Surrogate-model predictions

ML-r²SCAN+rVV10 predicts that a film of Hf3Te2 (001) [I4/mmm] on ZrPtGe (100) [Pnma] has a work of separation of 1.6 J/m².

ML-r²SCAN+rVV10 gives a film of BaZnO2 (10-10) [P3_121] on CuRhO2 (10-14) [R-3m] a work of separation of 1.7 J/m².

ML-r²SCAN+rVV10 predicts that Fm-3m Pd(111) on I-42d CuInSe2(101) (remark: this method failed a lab check: work of separation) has a work of separation of 1.8 J/m².

ML-r²SCAN+rVV10 predicts that a film of Ca (111) [Fm-3m] on AlAs (111)B [F-43m] (remark: this method failed a lab check: work of separation) has a work of separation of 2 J/m².

ML-r²SCAN+rVV10 gives Pd(111) on HfN(001) (rock salt structure) (remark: this method has passed no lab check, and failed one on pairs that react) a work of separation of 4.2 J/m².

ML-r²SCAN+rVV10 gives a film of NbSe2 (0001) [P6_3/mmc] on Zn (0001) [P6_3/mmc] a work of separation of 0.8 J/m².

ML-r²SCAN+rVV10 predicts that a film of RbCl (100) [Fm-3m] on AgLaOS (001) [P4/nmm] has a work of separation of 0.6 J/m².

ML-r²SCAN+rVV10 predicts that P63/mmc TaS2(0001) on P-3m1 Co2AlSi2(0001) has a work of separation of 1 J/m².

ML-r²SCAN+rVV10 gives a film of NiSi2 (111) [Fm-3m] on HfSe2 (0001) [P-3m1] (remark: this method failed a lab check: work of separation) a work of separation of 0.5 J/m².

ML-r²SCAN+rVV10 gives Fm-3m YSe(100) on P4/mmm NbIr(101) a work of separation of 2 J/m².

ML-r²SCAN+rVV10 gives a film of Ru5Si3 (100) [Pbam] on Si2N2O (100) [Cmc2_1] (remark: this method failed a lab check: work of separation) a work of separation of 2.7 J/m².

ML-r²SCAN+rVV10 predicts that a film of V3Sn (111) [Pm-3n] on Ti2AlN (0001) [P6_3/mmc] has a work of separation of 4.2 J/m².

ML-r²SCAN+rVV10 predicts that P63/mmc NbSe2(0001) on P4/mbm Mo3B2(110) has a work of separation of 2.4 J/m².

ML-r²SCAN+rVV10 predicts that a film of Ir2P (110) [Fm-3m] on V3Si (110) [Pm-3n] has a work of separation of 5.3 J/m².

ML-r²SCAN+rVV10 gives a film of SrGd2O4 (001) [Pnma] on SnF3 (110) [Fm-3m] a work of separation of 1.2 J/m².

ML-r²SCAN+rVV10 gives a film of NdMg2 (111) [Fd-3m] on TiS2 (0001) [P-3m1] (remark: this method failed a lab check: work of separation) a work of separation of 2.4 J/m².

ML-r²SCAN+rVV10 predicts that a film of Ag3Sn (001) [Pmmn] on Cs2HgO2 (110) [I4/mmm] (remark: this method failed a lab check: work of separation) has a work of separation of 0.6 J/m².

ML-r²SCAN+rVV10 predicts that a film of RuAl2 (101) [Fddd] on InTaO4 (010) [P2/c] has a work of separation of 1.9 J/m².

ML-r²SCAN+rVV10 gives Al (001) on a V-terminated V2AlC (0001) (211 MAX structure) substrate (remark: this method has passed no lab check, and failed one on pairs that react) a work of separation of 4.3 J/m².

ML-r²SCAN+rVV10 predicts that a film of Al (100) [Fm-3m] on InGaSb2 (001) [P-4m2] [zincblende (100)] (remark: this method failed a lab check: work of separation) has a work of separation of 1.1 J/m².

ML-r²SCAN+rVV10 gives Rh (111) on a NiGe (210) (MnP structure) substrate (remark: this method has passed no lab check, and failed one on pairs that react) a work of separation of 3.5 J/m².

ML-r²SCAN+rVV10 gives a film of Pd4S (001) [P-42_1c] on Rh (100) [Fm-3m] a work of separation of 4.2 J/m².

ML-r²SCAN+rVV10 predicts that a film of ScRh3 (110) [Pm-3m] on Na (100) [Im-3m] has a work of separation of 1.6 J/m².

ML-r²SCAN+rVV10 predicts that P4/mmm NbIr(110) on R-3m CaGa2As2(10-14) (remark: this method failed a lab check: work of separation) has a work of separation of 2.3 J/m².

ML-r²SCAN+rVV10 predicts that a film of Ni (111) [Fm-3m] on TiO2 (101) [I4_1/amd] (remark: this method failed a lab check: work of separation) has a work of separation of 1.2 J/m².

ML-r²SCAN+rVV10 predicts that a film of Ir (100) [Fm-3m] on Gd3BiO3 (100) [C2/m] (remark: this method failed a lab check: work of separation) has a work of separation of 3.3 J/m².

ML-r²SCAN+rVV10 gives a film of YPt2 (110) [Fd-3m] on VNi3 (101) [I4/mmm] a work of separation of 4.7 J/m².

ML-r²SCAN+rVV10 gives Pm-3m Ti3AlC(110) on Cmc21 BaZnF4(010) (remark: this method failed a lab check: work of separation) a work of separation of 1.7 J/m².

ML-r²SCAN+rVV10 gives a film of Ti6O (0001) [P-31c] on ZnTiO3 (0001) [R-3] (remark: this method failed a lab check: work of separation) a work of separation of 3.6 J/m².

ML-r²SCAN+rVV10 gives a film of MoO2 (101) [P4_2/mnm] on ZnSe (110) [F-43m] (remark: this method failed a lab check: work of separation) a work of separation of 0.8 J/m².

ML-r²SCAN+rVV10 gives Pm-3m SrHg(100) on Fm-3m Ir(110) a work of separation of 3.3 J/m².

ML-r²SCAN+rVV10 predicts that Pd (111) on a LiTaO3 (11−20) (lithium niobate structure) substrate (remark: this method failed a lab check: a work of adhesion's change between two substrates) has a work of separation of 1.2 J/m².